Sr3CaTeS9 (Pmn21)
functional: ML-HSE06
optical dielectric constant: 5.3

AgInSiSe4 (I-4)
functional: ML-HSE06
optical dielectric constant: 6.4

Ba2BC3O5N3 (R3)
functional: ML-HSE06
optical dielectric constant: 3.0

Na26W7O34 (P2)
functional: ML-r²SCAN
high-frequency dielectric constant ε_∞ (r2SCAN): 3.0